{"formula": "Na₂SrTiO₄", "sg": "I4̄2m, tetragonal", "xc": "ML-hybrid DFT (HSE06)", "predicted energy gap [eV]": 5.6}
{"formula": "Cr₂Cu₅Ni₃Rh₅Se₈O₁₂", "sg": "Imma, orthorhombic", "xc": "ML-hybrid DFT (HSE06)", "predicted energy gap [eV]": 0.0}
{"formula": "MgAlCr₃CdO₈", "sg": "Ama2, orthorhombic", "xc": "ML-hybrid DFT (HSE06)", "predicted energy gap [eV]": 4.0}
{"formula": "RaLaS₂O₅", "sg": "P2₁2₁2₁, orthorhombic", "xc": "ML-hybrid DFT (HSE06)", "predicted energy gap [eV]": 4.3}
{"formula": "Sr3ZnCoO6", "sg": "P-1", "xc": "ML-hybrid DFT (HSE06)", "predicted energy gap [eV]": 2.8}
{"formula": "Sn₁₂Ge₄O₃₁S", "sg": "Fmm2, orthorhombic", "xc": "ML-hybrid DFT (HSE06)", "predicted energy gap [eV]": 2.0}
{"formula": "NaLa₂Ag₃As₂S₈", "sg": "Pna2₁, orthorhombic", "xc": "ML-hybrid DFT (HSE06)", "predicted energy gap [eV]": 2.3}
{"formula": "Mg₂GeTiN₄", "sg": "Pmn2₁, orthorhombic", "xc": "ML-evGW0", "predicted energy gap [eV]": 4.7}
{"formula": "RaTiO₃", "sg": "P1̄, triclinic", "xc": "ML-hybrid DFT (HSE06)", "predicted energy gap [eV]": 5.5}
{"formula": "CoFeO3", "sg": "Pm-3m", "xc": "ML-hybrid DFT (HSE06)", "predicted energy gap [eV]": 2.1}
{"formula": "Li₁₅Ag(CN₂)₈", "sg": "Cm, monoclinic", "xc": "ML-hybrid DFT (HSE06)", "predicted energy gap [eV]": 4.4}
{"formula": "La₂NICl₂", "sg": "C2/m, monoclinic", "xc": "ML-hybrid DFT (HSE06)", "predicted energy gap [eV]": 3.1}
{"formula": "Sc₄SiAs₂O₁₁", "sg": "P2₁2₁2₁, orthorhombic", "xc": "ML-hybrid DFT (HSE06)", "predicted energy gap [eV]": 5.1}
{"formula": "TiIn₅Se₄S₄", "sg": "Cmm2, orthorhombic", "xc": "ML-DD-r2SCANH with spin-orbit coupling", "predicted energy gap [eV]": 1.6}
{"formula": "FrRbBr₂", "sg": "R3̄m, rhombohedral", "xc": "ML-hybrid DFT (HSE06)", "predicted energy gap [eV]": 5.2}
{"formula": "Ti₂₅Fe₃CuRh₁₁", "sg": "P6̄m2, hexagonal", "xc": "ML-hybrid DFT (HSE06)", "predicted energy gap [eV]": 0.0}
{"formula": "Mg₂ZnTe₃", "sg": "Cmc2₁, orthorhombic", "xc": "ML-G0W0 with spin-orbit coupling", "predicted energy gap [eV]": 3.4}
{"formula": "La32PN31", "sg": "P-43m", "xc": "ML-hybrid DFT (HSE06)", "predicted energy gap [eV]": 1.0}
{"formula": "LiGe₂P₃", "sg": "Cmc2₁, orthorhombic", "xc": "ML-hybrid DFT (HSE06)", "predicted energy gap [eV]": 1.8}
{"formula": "MnTlSe₄", "sg": "P2/m, monoclinic", "xc": "ML-hybrid DFT (HSE06)", "predicted energy gap [eV]": 0.0}
{"formula": "Bi₂ZrO₅", "sg": "P4₂/n, tetragonal", "xc": "ML-G0W0 with spin-orbit coupling", "predicted energy gap [eV]": 3.1}
{"formula": "Ba3Nb2In2CuO12", "sg": "P-1", "xc": "ML-hybrid DFT (HSE06)", "predicted energy gap [eV]": 3.6}
{"formula": "Y₃Sc₃Ga₂O₁₂", "sg": "P6₃, hexagonal", "xc": "an ML model of an optimally tuned hybrid with spin-orbit coupling", "predicted energy gap [eV]": 6.4}
{"formula": "RuOS", "sg": "P213", "xc": "ML-GW (G0W0 from r2SCAN)", "predicted energy gap [eV]": 0.9}